Estimates, from a fitted model

For each compound: ML-estimated band gap [electron volts]; ML-estimated Debye temperature Θ_D [K]; ML-estimated volume per atom V₀ [Å³ per atom]
K3Y9Si5S25: 3.06 301 22.7
Ba2Nb2O7: 3.80 372 14.53
Ta2CdGeTe4: 0.31 168 26.2
HoPO$_3$: 5.67 389 13.13
Na$_{1.2}$Y$_{0.08}$Nb$_{0.92}$Cl$_6$: 2.84 180 26.9
Gd$_2$Ge$_2$S$_2$O$_5$: 3.69 345 16.05
TeS$_3$: 1.99 175 25.9
V$_2$TeCl$_6$O$_4$: 2.18 194 22.0
In$_6$SnTe$_{10}$: 0.95 156 34.9
K$_2$NaAg$_{2.82}$Tl$_{0.18}$C$_6$N$_6$: 3.46 195 20.5
Sr$_{0.99}$Y$_{0.01}$O: 5.76 429 17.01
Sr1.73Eu0.27FeO4: 1.26 429 13.46
Bi$_2$Te$_{1.71}$S$_{1.29}$: 0.21 173 30.2
Ba$_2$GeO$_6$Ti: 3.33 483 13.07
K$_2$Mo(Br$_2$O$_7$)$_2$: 3.33 235 16.03
Cd$_{0.07}$In$_{0.93}$Te$_{0.06}$As$_{0.94}$: 0.55 232 28.2
Cs$_{0.8}$K$_{0.2}$I: 5.77 122 47.5
SnZr$_{0.63}$Ti$_{0.37}$Se$_3$ (space group Pnma, no. 62): 0.80 199 25.3
KTa$_{0.02}$V$_{0.98}$S$_3$: 1.32 210 24.2
Pb$_{0.61}$Sr$_{0.39}$S: 1.82 221 26.8
VCu$_{13}$Si$_3$S$_{16}$: 1.67 321 17.77
F2Mn5O12Te4: 3.47 315 14.22
Ni$_{0.07}$Mg$_{0.93}$O: 5.42 922 9.31
Lu$_{0.27}$Yb$_{0.73}$VO$_4$: 3.69 421 12.93